Estimates for ideal, clean interfaces

Compound, Theory, Remark, Result
hexagonal Ta2GaC(0001) with a trigonal Co2AlSi2(11-20) overlayer, ML-estimated r2SCAN+rVV10, -, work per unit area to separate the interface into two free surfaces 4.69 J/m²
rutile CoF2(100) with an orthorhombic SrCaSi(100) overlayer, ML-estimated r2SCAN+rVV10, -, work per unit area to separate the interface into two free surfaces 1.64 J/m²
trigonal HfTe2(0001) with a fcc Th(100) overlayer, ML-estimated r2SCAN+rVV10, -, work per unit area to separate the interface into two free surfaces 1.55 J/m²
monoclinic HfS3(001) with a rhombohedral Al2O3(01-12) overlayer, ML-estimated r2SCAN+rVV10, -, work per unit area to separate the interface into two free surfaces 0.4 J/m²
rhombohedral GeTe(11-20) with an orthorhombic Fe3Al2Si4(001) overlayer, ML-estimated r2SCAN+rVV10, this method failed a lab check: work of separation, work per unit area to separate the interface into two free surfaces 1.89 J/m²
chalcopyrite AgAlTe2(110) with a cubic HfPdSn(110) overlayer, ML-estimated r2SCAN+rVV10, -, work per unit area to separate the interface into two free surfaces 1.81 J/m²
orthorhombic Ag3Sn(001) with a rhombohedral MoB2(01-12) overlayer, ML-estimated r2SCAN+rVV10, -, work per unit area to separate the interface into two free surfaces 2.33 J/m²
marcasite-type CuSe2(010) with a tetragonal Sr2Nb5O9(001) overlayer, ML-estimated r2SCAN+rVV10, -, work per unit area to separate the interface into two free surfaces 1.33 J/m²
Td-WTe2(001) with an orthorhombic Cu2GeTe3(121) overlayer, ML-estimated r2SCAN+rVV10, -, work per unit area to separate the interface into two free surfaces 0.23 J/m²
trigonal CaMg2Bi2(0001) with a zinc-blende BeTe(110) overlayer, ML-estimated r2SCAN+rVV10, -, work per unit area to separate the interface into two free surfaces 0.46 J/m²
trigonal AgScSe2(10-12) with a monoclinic Al2Ge2O7(100) overlayer, ML-estimated r2SCAN+rVV10, -, work per unit area to separate the interface into two free surfaces 0.69 J/m²
antiperovskite Sr3BiN(110) with a tetragonal CuAlS2(110) overlayer, ML-estimated r2SCAN+rVV10, -, work per unit area to separate the interface into two free surfaces 1.07 J/m²
I4/mmm VNi3(112) on Pbcn FeAl3Si2(110), ML-estimated r2SCAN+rVV10, -, work per unit area to separate the interface into two free surfaces 4.06 J/m²
cubic YMg(110) with a bcc Mo(110) overlayer, ML-estimated r2SCAN+rVV10, -, work per unit area to separate the interface into two free surfaces 3.12 J/m²
Al(001) bonded to rock salt-structured VC(001), ML-estimated r2SCAN+rVV10, "this method has passed no lab check, and failed one on pairs that react", reversible work per unit area to separate the interface into two free surfaces 1.78 J/m²
fluorite-type HgF2(110) with a fcc Al(110) overlayer, ML-estimated r2SCAN+rVV10, this method failed a lab check: work of separation, work per unit area to separate the interface into two free surfaces 3.58 J/m²
half-Heusler LiZnN(110) with a HfO2(010) (Pbca) overlayer, ML-estimated r2SCAN+rVV10, -, work per unit area to separate the interface into two free surfaces 1.13 J/m²
tetragonal Ta2B(001) with a WC-type ZrTe(10-10) overlayer, ML-estimated r2SCAN+rVV10, -, work per unit area to separate the interface into two free surfaces 1.96 J/m²
skutterudite IrAs3(100) with a cubic TiN(100) overlayer, ML-estimated r2SCAN+rVV10, this method failed a lab check: work of separation, work per unit area to separate the interface into two free surfaces 1.07 J/m²
L12 ThRh3(111) with a fluorite-type PrH2(110) overlayer, ML-estimated r2SCAN+rVV10, -, work per unit area to separate the interface into two free surfaces 2.45 J/m²
hcp Er(0001) with a cubic ScB12(111) overlayer, ML-estimated r2SCAN+rVV10, -, work per unit area to separate the interface into two free surfaces 5.02 J/m²
hexagonal WN(10-10) with a hexagonal Cr2AlC(0001) overlayer, ML-estimated r2SCAN+rVV10, -, work per unit area to separate the interface into two free surfaces 3.76 J/m²
hexagonal Pd2Si(0001) with a hexagonal Co(0001) overlayer, ML-estimated r2SCAN+rVV10, -, work per unit area to separate the interface into two free surfaces 3.6 J/m²
rhombohedral AlF3(0001) with an orthorhombic RuB2(001) overlayer, ML-estimated r2SCAN+rVV10, this method failed a lab check: work of separation, work per unit area to separate the interface into two free surfaces 1.04 J/m²